Neural-network predictions for known or invented materials:

We ran ML-DFT-r2SCAN on Al2Co8Ni (No. 71) and found that its states at the Fermi level is 0.72 per eV per atom.
We ran ML-DFT-r2SCAN on La2PtTi6 (No. 189) and found that its states at the Fermi level is 0.91 per eV per atom.
When CoNiGePt8 (P-62m) is calculated with ML-DFT-r2SCAN, the states at the Fermi level is 0.84 per eV per atom.
When VNiTe2 (No. 64) is calculated with ML-r2SCAN+rVV10, the states at the Fermi level is 0.262 per eV per atom.